ML-DFT-r2SCAN gives the Li/AlP (001) interface an interfacial energy of -1.59 J m⁻².

ML-DFT-HSE06 predicts that CaBaBr4 (I41cd) has a predicted E_gap of 5.49 eV.

ML-DFT-r2SCAN predicts that IrNb/a-Al2O3 (remark: a learned potential made the glass) has an unrelaxed work of separation of 2.74 J m⁻².

ML-r2SCAN+rVV10 predicts that PtPd(TaO3)4 (C222_1) has a hole effective mass mh* of 3.6 m_e.

ML-DFT-r2SCAN predicts that Pb3MgS4 (P4/mmm) has a predicted E_gap of 0.62 eV.

ML-DFT-PBEsol predicts that the (100) surface of FeCuZn (Pbcm) has a work function of 4.58 eV.

ML-r2SCAN+rVV10 with HSE06 band edges gives K (110) on top of BaF2 (110) an electron Schottky barrier of 1.59 eV.

ML-r2SCAN on a learned potential's paths gives migration of the Mg interstitial in MgNb(VO4)2 (C2/m) (ion charge: 2, path: the easiest) a diffusion energy barrier of 0.78 eV.

ML-DFT-r2SCAN gives the (0001) surface of ZnPt3Ga2 (P63/mmc) a DFT-r2SCAN adsorption energy of atomic fluorine of -0.44 eV.

ML-DFT-r2SCAN predicts that In2Se5 (C2/m) (temperature: 300) has an isotope-pure κph at T = 300 K, averaged over directions (BTE, r2SCAN) of 1.93 W m⁻¹ K⁻¹.

ML-DFT-r2SCAN predicts that Ca2NiPt3Si4 (R3m) has a Drude plasma energy ħΩ_p of 4.96 eV.

ML-DFT-r2SCAN predicts that Y3Ga/a-Al2O3 (remark: a learned potential made the glass) has an unrelaxed work of separation of 3.64 J m⁻².